{"compound": "CaN11Ta2Ti9", "space_group": "I212121", "system": "(011) slab", "method": "ML-DFT (r2SCAN)", "work function [eV]": 3.10}
{"compound": "Y2ZrSe3", "space_group": "P-3m1", "system": "(0001) surface", "method": "ML-r2SCAN+rVV10", "work function [eV]": 4.24}
{"compound": "LaRh2Sb2", "space_group": "P4/nmm", "system": "(111) surface", "method": "ML-DFT (r2SCAN)", "work function [eV]": 3.99}
{"compound": "ISb4U5", "space_group": "Immm", "system": "(105) slab", "method": "ML-r2SCAN+rVV10", "work function [eV]": 3.59}
{"compound": "CoRh5", "space_group": "P4/mmm", "system": "(213) slab", "method": "ML-DFT (r2SCAN)", "work function [eV]": 4.88}
{"compound": "AlAu", "space_group": "Pm-3m", "system": "(111) slab", "method": "ML-DFT (r2SCAN)", "work function [eV]": 4.52}
{"compound": "Ga2SbY5", "space_group": "C2/m", "system": "(201) slab", "method": "ML-DFT (r2SCAN)", "work function [eV]": 3.14}
{"compound": "IrSe2", "space_group": "Pnnm", "system": "(110) slab", "method": "ML-DFT (r2SCAN)", "work function [eV]": 5.34}
{"compound": "Sc2PdSn2", "space_group": "C2/m", "system": "(20-3) surface", "method": "ML-DFT (r2SCAN)", "work function [eV]": 3.87}
{"compound": "HfCrMn", "space_group": "P63/mmc", "system": "(21-30) surface", "method": "ML-DFT (r2SCAN)", "work function [eV]": 3.95}
{"compound": "As3Cr2O11", "space_group": "C2/c", "system": "(100) slab", "method": "ML-DFT (r2SCAN)", "work function [eV]": 7.02}
{"compound": "AlGaZr", "space_group": "P-6m2", "system": "(10-10) slab", "method": "ML-DFT (r2SCAN)", "work function [eV]": 4.37}
{"compound": "CoAl", "space_group": "P4/mmm", "system": "(001) surface", "method": "ML-DFT (r2SCAN)", "work function [eV]": 4.06}
{"compound": "Ba3Pt2Sb4", "space_group": "C2/m", "system": "(11-2) surface", "method": "ML-r2SCAN+rVV10", "work function [eV]": 3.53}
{"compound": "AlCrPd", "space_group": "P-62m", "system": "(11-21) slab", "method": "ML-DFT (r2SCAN)", "work function [eV]": 4.48}
{"compound": "Al3Fe14Hf7Pa7Sc", "space_group": "P4/mmm", "system": "(201) slab", "method": "ML-r2SCAN+rVV10", "work function [eV]": 3.68}